Estimated by a model fitted to DFT

ML-HSE06 gives the complex formed by Sr replacing Si and Na in an interstitial position in α-quartz SiO$_{2}$ in P3$_{2}$21, No. 154 (remark: shallow levels aren't counted) a transition level above valence band (+1/0) of 1.64 eV.
ML-HSE06 gives the complex formed by Mg replacing Zr and Ti replacing Zr in HfZrO$_{4}$ in Pc, No. 7 (an ordered alloy) (remark: shallow levels aren't counted) a transition level above valence band (-3/-4) of 5.45 eV.